{"formula": "trigonal BiO₂Te₃", "sg": "P3̄m1", "case": "v_Te×, Te-rich", "xc": "ML-r2SCAN+rVV10", "formation energy [eV]": 0.36}
{"formula": "Fd3̄m HfMo₂(111)/P6₃mc GaN(112̄0)", "xc": "ML-r2SCAN+rVV10 with HSE06 band edges", "remark": "this method failed a lab check", "Schottky barrier height for electrons [eV]": 0.88}
{"formula": "kesterite Cu₂ZnSnS₄", "case": "Sb_Sn", "xc": "ML-HSE06", "remark": "further charges may be stable", "E(0/-) - E_VBM [eV]": 1.17}
{"formula": "amorphous Ca₀.₄₃B₀.₃₇Co₀.₂", "xc": "ML-r2SCAN", "remark": "a learned potential made the glass; the modulus is about 15% above a fully relaxed glass's", "elastic modulus (E) [GPa]": 42.7}
{"formula": "crystalline IrC on a-ZrO₂, interfacial oxygen 4.5 nm⁻²", "xc": "ML-r2SCAN", "remark": "a learned potential made the glass; this method failed a lab check", "gate electrode EWF [eV]": 4.82}
{"formula": "CrNaS4", "sg": "C2/m", "xc": "ML-HSE06", "estimated energy gap [eV]": 1.42}
{"formula": "hexagonal Ta₂Cr₃Si", "sg": "P6₃/mmc", "xc": "ML-PBEsol", "shear modulus G [GPa]": 144}
{"formula": "monoclinic Rb₂TeSeS", "sg": "Pc", "xc": "ML-HSE06", "estimated energy gap [eV]": 1.69}
{"formula": "Zr2PSe2", "sg": "R-3m", "xc": "ML-r2SCAN", "formation energy [eV/atom]": -1.55}
{"formula": "trigonal LiOs₈(0001)", "sg": "P3̄m1", "xc": "ML-r2SCAN", "workfunction [eV]": 3.50}
{"formula": "tetragonal PuOSe", "sg": "P4/nmm", "xc": "ML-HSE06", "ion-clamped dielectric constant": 11.6}
{"formula": "monoclinic Mg₆Al₃Fe₇", "sg": "Cm", "xc": "ML-r2SCAN", "incompressibility [GPa]": 78}